# Machine-learning estimates (not calculations)

- LiVF$_{6}$ (C2/m, No. 12): ML-HSE06 hybrid DFT predicted band gap E$_{g}$ 4.93 eV
- DyRh(CN)6 (P63/mmc): ML-HSE06 hybrid DFT (remark: 4f levels left out) predicted band gap E$_{g}$ 5.83 eV
- TlF$_{2}$·2H$_{2}$O (Pna2$_{1}$, No. 33): ML-HSE06 hybrid DFT predicted band gap E$_{g}$ 3.71 eV
- K6Te2Se (Immm): ML-DD-RSH-CAM with spin-orbit coupling predicted band gap E$_{g}$ 4.00 eV
- K7Mg7ScGeTe13 (Fdd2): ML-HSE06 with spin-orbit coupling predicted band gap E$_{g}$ 2.50 eV
- RbNa$_{2}$P (Pmmn, No. 59): ML-HSE06 hybrid DFT predicted band gap E$_{g}$ 0.86 eV
- CsRb2LiO2 (Pnnm): ML-HSE06 hybrid DFT predicted band gap E$_{g}$ 2.95 eV
- CaAgMo$_{2}$O$_{8}$ (P2$_{1}$, No. 4): ML-HSE06 hybrid DFT predicted band gap E$_{g}$ 1.80 eV
- K2MgSc2S6 (P21/c): ML-HSE06 hybrid DFT predicted band gap E$_{g}$ 2.38 eV
- Si$_{9}$H$_{8}$O$_{4}$ (P-1, No. 2): ML-HSE06 hybrid DFT predicted band gap E$_{g}$ 3.13 eV
- Nd28Ti2O41 (P-1): ML-HSE06 hybrid DFT (remark: 4f levels left out) predicted band gap E$_{g}$ 1.44 eV
- AlWN3 (C2/c): ML-DD-RSH-CAM with spin-orbit coupling predicted band gap E$_{g}$ 3.13 eV
- Ag$_{5}$In (P4/mmm, No. 123): ML-HSE06 hybrid DFT predicted band gap E$_{g}$ 0.00 eV
- NaEuIrH6 (Fdd2): ML-HSE06 hybrid DFT predicted band gap E$_{g}$ 1.82 eV
- Cs$_{2}$PaUSe$_{4}$ (P2/m, No. 10): ML-HSE06 hybrid DFT predicted band gap E$_{g}$ 0.00 eV
- MnHf8Te6 (Pmmn): ML-HSE06 hybrid DFT predicted band gap E$_{g}$ 0.00 eV